Surrogate-model predictions

| compound | method | remark | separation work [J/m2] |
|---|---|---|---|
| hexagonal WSe2(0001) with a bcc Mo(111) overlayer | estimated r2SCAN+rVV10 | this method failed a lab check: work of separation | 1.11 |
| P31c Ge3N4(10-10) on F-43m BeTe(110) | estimated r2SCAN+rVV10 | - | 2.33 |
| I4/mmm NbGa3(101) on Pm-3m Ba3SnO(100) | estimated r2SCAN+rVV10 | - | 1.73 |
| WC-type MoP(10-11) with a monoclinic HfTe3(001) overlayer | estimated r2SCAN+rVV10 | - | 1.43 |
| trigonal HfTe2(0001) with a tetragonal CoPt(001) overlayer | estimated r2SCAN+rVV10 | - | 1.22 |
| hexagonal CaP(10-10) with a double perovskite Ca3WO6(010) overlayer | estimated r2SCAN+rVV10 | - | 2.15 |
| cubic CsCl(100) with an orthorhombic CaZrO3(010) overlayer | estimated r2SCAN+rVV10 | - | 0.65 |
| cubic Ba3SnO(110) with a trigonal SiTe2(01-11) overlayer | estimated r2SCAN+rVV10 | - | 1.33 |